Q: What does ML-r2SCAN give for LaRh₃Ge₂ in P6/mmm?
A: The G is 87 GPa.

Q: What does ML-r²SCAN+rVV10 give for amorphous 79.4SiO₂·14.8MgO·5.8Al₂O₃ (remark: a learned potential made the glass)?
A: The mass density (ρ) is 2.40 g/cc.

Q: What does ML-HSE06 give for a (331)-oriented Li₂CuAs surface in F-43m (from the bulk band edges)?
A: The IP is 3.00 eV.

Q: What does ML-r²SCAN+rVV10 with HSE06 band edges give for the Au(111) (Fm-3m)/Cu₂CdSnS₄(001) (I-42m) interface (remark: this method failed a lab check)?
A: The electron injection barrier is 0.24 eV.

Task: estimate the ML-r2SCAN result for a (10-10)-oriented hexagonal perovskite Ba₃LaRu₂O₉ surface (from the bulk band edges).
Answer: IP 2.19 eV

Task: estimate the ML-r²SCANh result for Ti₃VC₃N in R3m.
Answer: ΔHf -1.18 eV atom⁻¹

Q: What does ML-r²SCAN with HSE06 band edges give for the point defect Vac_{Li} in LiGaSi₁₁Ge₆ in F-43m (remark: further charges may be stable)?
A: The (0/−) CTL above the VBM is 0.01 eV.

Q: What does ML-HSE06 with spin–orbit coupling give for the junction between InAs₀.₃₇₅P₀.₆₂₅ and In₀.₇₅Al₀.₂₅As₀.₄₃₇₅P₀.₅₆₂₅ on InP₀.₆₈₇₅Sb₀.₃₁₂₅(001) (remark: this method failed a lab check)?
A: The conduction band offset Ec(In₀.₇₅Al₀.₂₅As₀.₄₃₇₅P₀.₅₆₂₅) − Ec(InAs₀.₃₇₅P₀.₆₂₅) is 0.28 eV.

Q: What does ML-r2SCAN give for an YIn₃/Si(111) Schottky contact, with Ir segregated at the interface?
A: The interfacial energy σ is 0.13 J/m².

Q: What does ML-HSE06 give for NiPtBi₄ in P2₁/c?
A: The estimated bandgap is 0.00 eV.

Q: What does ML-r2SCAN give for CaNi(CO₃)₂ in R-3 (remark: without LO-TO splitting)?
A: The highest phonon wavenumber at q = 0 (without LO–TO splitting) is 1421 cm^-1.

Task: estimate the ML-HSE06 result for the point defect Si_{Sb} in ScPdSb in F-43m (remark: further charges may be stable).
Answer: (0/−) CTL above the VBM 0.00 eV

Task: estimate the ML-r²SCAN with HSE06's shift result for amorphous B52Zn32Hf16 oxide (remark: a learned potential made the glass; this method failed a lab check).
Answer: estimated Tauc optical gap 5.34 eV

Task: estimate the ML-HSE06 with spin–orbit coupling result for the junction between In₀.₂₅Ga₀.₇₅As and In₀.₅Al₀.₅As on InAs₀.₈₁₂₅Sb₀.₁₈₇₅(110) (remark: this method failed a lab check).
Answer: conduction band offset Ec(In₀.₅Al₀.₅As) − Ec(In₀.₂₅Ga₀.₇₅As) 0.56 eV

Q: What does ML-HSE06 with spin–orbit coupling give for the junction between GaAs₀.₅₆₂₅Sb₀.₄₃₇₅ and AlAs₀.₈₁₂₅Sb₀.₁₈₇₅ on GaAs₀.₈₇₅P₀.₁₂₅(110) (remark: this method failed a lab check)?
A: The valence band offset Ev(GaAs₀.₅₆₂₅Sb₀.₄₃₇₅) − Ev(AlAs₀.₈₁₂₅Sb₀.₁₈₇₅) is 0.79 eV.

Task: estimate the ML-r²SCAN+rVV10 result for LiGa(111) (Fd-3m) on MgO(100) (Fm-3m) (remark: this method failed a lab check).
Answer: interfacial work of separation 0.62 J/m²

Q: What does ML-r²SCAN+rVV10 give for Nb₂O₅(111) covered by V(110) (remark: this method failed a lab check)?
A: The interfacial work of separation is 3.24 J/m².

Q: What does ML-r2SCAN give for the (51-1) surface of Sc2TiN3 in C2/m?
A: The work function is 2.38 eV.

Q: What does ML-r²SCAN with HSE06 band edges give for a ZrRu₂/InGaP₂(001) Schottky contact (remark: this method failed a lab check)?
A: The electron injection barrier is 0.68 eV.

Task: estimate the ML-r²SCAN+rVV10 with HSE06 band edges result for the Ta₂N(10-10) (P-31m)/Dy₂O₃(110) (Ia-3) interface (remark: this method failed a lab check; 4f levels left out).
Answer: electron injection barrier 1.23 eV

Task: estimate the ML-r²SCAN+U result for Li2MgBr4 in Cccm (remark: without LO-TO splitting).
Answer: highest phonon wavenumber at q = 0 (without LO–TO splitting) 330 cm^-1

Q: What does ML-r2SCAN give for Ir₂V₃Mg in P6₃/mmc?
A: The G is 88 GPa.

Task: estimate the ML-RPBE result for a (14-50)-oriented Mo₃I₄ surface in R-3.
Answer: DFT (RPBE) adsorption energy for C* 3.88 eV

Q: What does ML-r²SCANh give for Gd₂GeP₂O₂ in P-4m2?
A: The high-frequency dielectric constant is 8.3.